Estimates from a network trained on simulations for possibly hypothetical materials (not simulated directly).

We ran ML-r2SCAN+rVV10 with HSE06 band edges on monolayer BiOI on Pd(111) (remark: this method failed a lab check) and found that its Schottky barrier Φn is -0.24 eV. When a Rh(100) contact to 1L-SnS is calculated with ML-r2SCAN+rVV10 with HSE06 band edges (remark: this method failed a lab check), the Schottky barrier Φn is 0.62 eV. We ran ML-r2SCAN+rVV10 with HSE06 band edges on a Cu₃Au(111) contact to 1L-MoS₂ (remark: this method failed a lab check) and found that its Schottky barrier Φn is 0.50 eV. We ran ML-r2SCAN+rVV10 with HSE06 band edges on a NbC(100) contact to 1L-ZrNCl (remark: this method failed a lab check) and found that its Schottky barrier Φn is 0.06 eV. We ran ML-r2SCAN+rVV10 with HSE06 band edges on a Pt(100) contact to 1L-PdS₂ (remark: this method failed a lab check) and found that its Schottky barrier Φn is 0.73 eV. When a 1T-TaS₂ contact to 1L-WSe₂ is calculated with ML-r2SCAN+rVV10 with HSE06 band edges (remark: this method failed a lab check), the Schottky barrier Φn is 1.54 eV. We ran ML-r2SCAN+rVV10 with HSE06 band edges on a TiSe₂ contact to 1L-MoSe₂ (remark: this method failed a lab check) and found that its Schottky barrier Φn is 1.54 eV. We ran ML-r2SCAN+rVV10 with HSE06 band edges on monolayer SnS on VN(100) (remark: this method failed a lab check) and found that its Schottky barrier Φn is 0.60 eV. We ran ML-r2SCAN+rVV10 with HSE06 band edges on a Cu(100) contact to 1L-HfS₂ (remark: this method failed a lab check) and found that its Schottky barrier Φn is 0.29 eV. We ran ML-r2SCAN+rVV10 with HSE06 band edges on a Ta(110) contact to 1L-GeSe (remark: this method failed a lab check) and found that its Schottky barrier Φn is 1.06 eV. We ran ML-r2SCAN+rVV10 with HSE06 band edges on a Sn(101) contact to 1L-PtSe₂ (remark: this method failed a lab check) and found that its Schottky barrier Φn is 0.73 eV. We ran ML-r2SCAN+rVV10 with HSE06 band edges on monolayer WSSe (S side down) on Hf(0001) (remark: this method failed a lab check) and found that its Schottky barrier Φn is 0.76 eV.